Surrogate-model predictions:

| compound | symmetry | method | plasmonic figure of merit −ε′/ε″ at 633 nm |
|---|---|---|---|
| TaPd4Pt | C2/m | ML-DFT-r2SCAN | 0.07 |